SrFe2(SeO3)4 (P2/m) was studied in ML-r2SCAN+U shifted to the HSE06 gap, where its index of refraction at 589 nm equals 2.00.
Within ML-r2SCAN+rVV10 shifted to the HSE06 gap, BiHBrCl (No. 186) is found to have an index of refraction at 589 nm of 2.41.
Within ML-r2SCAN shifted to the HSE06 gap, BiWO4Br (No. 2) is found to have an index of refraction at 589 nm of 2.22.
C11H10AgBr3O3 (P2/c) was studied in ML-r2SCAN+rVV10 shifted to the HSE06 gap, where its index of refraction at 589 nm equals 1.86.
Within ML-r2SCAN+rVV10 shifted to the HSE06 gap, BaUCl6 (Cc) is found to have an index of refraction at 589 nm of 1.76.
Within ML-r2SCAN shifted to the HSE06 gap, AlZrTaO6 (P-31c) is found to have an index of refraction at 589 nm of 2.12.
Within ML-r2SCAN+rVV10 shifted to the HSE06 gap, Ga8Te12S3 (No. 1) is found to have an index of refraction at 589 nm of 3.78.
LaMo2H11 (No. 72) was studied in ML-r2SCAN+U shifted to the HSE06 gap, where its index of refraction at 589 nm equals 2.82.
Hg3HfTe2F6 (P-3m1) was studied in ML-r2SCAN+rVV10 shifted to the HSE06 gap, where its index of refraction at 589 nm equals 2.36.
Within ML-r2SCAN shifted to the HSE06 gap, Ac2WO6 (No. 13) is found to have an index of refraction at 589 nm of 2.13.
KSr2Co2F9 (R3m) was studied in ML-r2SCAN+U shifted to the HSE06 gap, where its index of refraction at 589 nm equals 1.51.
scandium fluoride (ScF3) (No. 15) was studied in ML-r2SCAN shifted to the HSE06 gap, where its index of refraction at 589 nm equals 1.43.